| crystal | symmetry | system | theory | remark | result |
|---|---|---|---|---|---|
| spinel-structured MgGa₂O₄(001) covered by Ba(110) | - | - | ML-r2SCAN+rVV10 with HSE06 band edges | - | electron barrier 0.24 eV |
| As₂₃Se₁₀Si₆₇ glass | - | - | an ML model of a learned potential | - | density 3.71 g/cm³ |
| NdNbO4 | C2/c | Nd migration by the vacancy mechanism, charge: 3, path: the easiest | ML-HSE06 on a learned potential's paths | - | migration barrier 2.74 eV |
| Zn₂Mn₆SrBa₁₂O₂₇ | No. 150 | - | ML-r2SCAN+U | without LO-TO splitting | top optical phonon 704 cm-1 |
| Nb₃Tl/Al₂O₃ stack | - | - | ML-r²SCAN | a learned potential made the glass; this method failed a lab check | effective work function 4.02 eV |
| Au₄PtPd₅ | No. 123 | - | ML-r²SCAN | - | energy of formation -0.06 eV/atom |
| Co₃Al₃Hf₇Sr₂H₅ | No. 72 | - | ML-r²SCAN | - | plasma frequency 1.78 eV |
| RuZnSr₂O₅ | No. 14 | - | ML-r²SCAN | - | electronic permittivity 5.76 |
| Si₀.₅₈B₀.₃₅Ca₀.₀₇OxNy glass (N/(N+O) = 0.18) | - | - | ML-r2SCAN+rVV10 | a learned potential made the glass | formation energy -2.47 eV/atom |
| Ho5PdSb2 | P31m | (0001) surface | ML-r²SCAN | - | surface energy 1.02 J/m2 |
| P4/mmm BaNb7O9(001) on R3c BiAlO3(11-20) | - | - | ML-r2SCAN+rVV10 | this method failed a lab check | work of separation 1.68 J/m² |
| La₀.₅₈Si₀.₄₂OxNy glass (N/(N+O) = 0.32) | - | - | ML-HSE06 | a learned potential made the glass | estimated gap with tail states 3.99 eV |